Rough figures, taken from calculations and perturbed at random.

Estimated migration barrier (within the (0 1 0) plane) for Sb_i diffusion in orthorhombic yttrium fluoride (Pnma, q = -1) (remark: The r2SCAN search in 64 sites also met a path whose top is at only about 0.5 eV; The lowest form's or the saddle's largest moves, in the smaller cell and then in HSE06, add up to over 0.8 Å, so HSE06's value is less sure) (approximate HSE06): 0.73 eV.
For Fe_i diffusion in β-silicon nitride (P6_3/m, q = 0, unpaired electrons: 2), the migration barrier (along [0 0 1]) at the approximate r2SCAN level of theory is 0.09 eV.
Q: What is the approximate HSE06 migration barrier (in all three dimensions) for Sn_i diffusion in bixbyite yttrium oxide (Ia-3, q = +4)? A: 1.6 eV.
With the approximate r2SCAN functional, the migration barrier (along [0 0 1]) for Ag_i diffusion in β-silicon nitride (P6_3/m, q = 0, unpaired electrons: 1) works out to 0.09 eV.
We report the approximate r2SCAN migration barrier (within the (0 0 1) plane) for Hf_i diffusion in wurtzite gallium nitride (P6_3mc, q = +4) (remark: In r2SCAN a form with the displaced host atom further from the guest, or the host further rearranged, lies up to 0.2 eV below the lowest compact form) as about 2.05 eV.
For a system consisting of Sn_i diffusion in zinc-blende boron arsenide (F-43m, q = +2) (remark: r2SCAN's barrier changed by +1.13 eV from the smaller supercell to the larger, so it may not be converged in the cell's size; In r2SCAN the search met a form with two or more host atoms on other elements' sites, 2.9 eV under the path's top), the approximate HSE06 migration barrier (in all three dimensions) is 3.1 eV.
The approximate r2SCAN prediction for the migration barrier (in all three dimensions) of Co_i diffusion in rhombohedral lanthanum aluminate (R-3c, q = 0, unpaired electrons: 1) is 1.55 eV.
The short answer is that the approximate r2SCAN migration barrier (along [0 0 1]) for Ti_i diffusion in rutile tin dioxide (P4_2/mnm, q = +3, unpaired electrons: 1) (remark: At the lowest form or the saddle a carrier is only weakly bound, and spreads over much of the supercell) is 0.9 eV.
[approximate HSE06] The migration barrier (in all three dimensions) for Br migration by the interstitial mechanism in SiGe (F-43m, ordered zinc-blende, charge -1) is 1.5 eV.
If you need the migration barrier (in all three dimensions) for F_i diffusion in zinc-blende boron arsenide (F-43m, q = -1), approximate r2SCAN gives about 0.43 eV.
The short answer is that the approximate HSE06 migration barrier (in all three dimensions) for Zr_i diffusion in zinc-blende gallium arsenide (F-43m, q = +1, unpaired electrons: 3) (remark: If the spin changes on the way, to 1 unpaired electrons, the barrier in r2SCAN could be as low as 1.26 eV) is about 2.08 eV.
The migration barrier (within the (0 0 1) plane) obtained with approximate HSE06 for Ni_i diffusion in wurtzite aluminum nitride (P6_3mc, q = +2, unpaired electrons: 2) is about 1.80 eV.
The approximate r2SCAN value of the migration barrier (in all three dimensions) for Co migration by the vacancy mechanism in Ti (P63/mmc, hcp, on Ti's site, paired with a vacancy of Ti) (remark: The search reached its limit of time before it had tried every likely hop, so a lower path is likelier than usual) is 1.03 eV.
With approximate r2SCAN, the migration barrier (within the (0 0 1) plane) for nitrogen-vacancy-assisted migration of nitrogen-site sulfur in wurtzite gallium nitride (P6_3mc, q = +2) (remark: The guest and the vacancy have formal charges of one sign, so they may repel, and be kept together only by the definition) is about 4.2 eV.
The approximate HSE06 functional places the migration barrier (in all three dimensions) for Cu_i diffusion in fluorite-type calcium fluoride (Fm-3m, q = +1) at 2.06 eV.
Within approximate HSE06, the migration barrier (in all three dimensions) for Au_i diffusion in zinc-blende boron nitride (F-43m, q = +1) comes to 3.3 eV.
